Zn2CrF5 (P-1, #2) by ML-r²SCAN+U => G 20.4 GPa